# Neural-network predictions for real and hypothetical materials (not first-principles results)

When an a-Hf0.6Ti0.4O2/1L MoTe2 stack is calculated with ML-r²SCAN with hybrid band edges (remark: a learned potential made the glass; this method failed a lab check), the barrier height for electrons going from MoTe2 to Hf0.6Ti0.4O2 is 0.76 eV.
When an a-Lu0.7Eu0.3O1.5/1L WS2 stack is calculated with ML-r²SCAN with hybrid band edges (remark: a learned potential made the glass; this method failed a lab check), the barrier height for electrons going from WS2 to Lu0.7Eu0.3O1.5 is 2.80 eV.
When an a-Ba0.8Ge0.2O1.2/4H-SiC stack is calculated with ML-r²SCAN with hybrid band edges (remark: a learned potential made the glass; this method failed a lab check), the barrier height for electrons going from 4H-SiC to Ba0.8Ge0.2O1.2 is -0.07 eV.
When an a-Sr0.8Nb0.2O1.2/4H-SiC stack is calculated with ML-r²SCAN with hybrid band edges (remark: a learned potential made the glass; this method failed a lab check), the barrier height for electrons going from 4H-SiC to Sr0.8Nb0.2O1.2 is -0.51 eV.
We ran ML-r²SCAN with hybrid band edges on an a-Hf0.8Tb0.2O1.9/GaN stack (remark: a learned potential made the glass; this method failed a lab check; 4f levels left out) and found that its barrier height for electrons going from GaN to Hf0.8Tb0.2O1.9 is 1.82 eV.
When an a-Ge0.6Si0.4O2/Si stack is calculated with ML-r²SCAN with hybrid band edges (remark: a learned potential made the glass; this method failed a lab check), the barrier height for electrons going from Si to Ge0.6Si0.4O2 is 1.52 eV.
We ran ML-r²SCAN with hybrid band edges on amorphous Ta0.9La0.1O2.4 on monolayer WS2 (remark: a learned potential made the glass; this method failed a lab check) and found that its barrier height for electrons going from WS2 to Ta0.9La0.1O2.4 is 0.85 eV.
When an a-Hf0.6Si0.4Se2/1L WS2 stack is calculated with ML-r²SCAN with hybrid band edges (remark: a learned potential made the glass; this method failed a lab check), the barrier height for electrons going from WS2 to Hf0.6Si0.4Se2 is 1.05 eV.
We ran ML-r²SCAN with hybrid band edges on an a-P2O5/SiGe3 stack (remark: a learned potential made the glass; this method failed a lab check) and found that its barrier height for electrons going from SiGe3 to P2O5 is 4.21 eV.
We ran ML-r²SCAN with hybrid band edges on an a-Zr0.9Ge0.1O2/InAs stack (remark: a learned potential made the glass; this method failed a lab check) and found that its barrier height for electrons going from InAs to Zr0.9Ge0.1O2 is 2.92 eV.
We ran ML-r²SCAN with hybrid band edges on amorphous Sn0.7Si0.3O2 on GaN (remark: a learned potential made the glass; this method failed a lab check) and found that its barrier height for electrons going from GaN to Sn0.7Si0.3O2 is -0.41 eV.
When amorphous Ge0.6Pr0.4O1.8 on GaN is calculated with ML-r²SCAN with hybrid band edges (remark: a learned potential made the glass; this method failed a lab check; 4f levels left out), the barrier height for electrons going from GaN to Ge0.6Pr0.4O1.8 is 1.38 eV.
When an a-La0.6Hf0.4O1.7/InAlAs2 stack is calculated with ML-r²SCAN with hybrid band edges (remark: a learned potential made the glass; this method failed a lab check), the barrier height for electrons going from InAlAs2 to La0.6Hf0.4O1.7 is 1.94 eV.
When amorphous Ta0.9La0.1O2.4 on InAs is calculated with ML-r²SCAN with hybrid band edges (remark: a learned potential made the glass; this method failed a lab check), the barrier height for electrons going from InAs to Ta0.9La0.1O2.4 is 2.69 eV.
We ran ML-r²SCAN with hybrid band edges on an a-La0.8Sr0.2O1.4/4H-SiC stack (remark: a learned potential made the glass; this method failed a lab check) and found that its barrier height for electrons going from 4H-SiC to La0.8Sr0.2O1.4 is -0.14 eV.
We ran ML-r²SCAN with hybrid band edges on an a-LaNO4/4H-SiC stack (remark: a learned potential made the glass; this method failed a lab check) and found that its barrier height for electrons going from 4H-SiC to LaNO4 is 0.75 eV.